Learned estimates of DFT results for materials that may not exist

When the (001) face of Zr<sub>8</sub>In<sub>2</sub>Pb<sub>3</sub>C (#123) is calculated with ML-DFT-r2SCAN, the E<sub>surf</sub> is 0.9 J/m^2.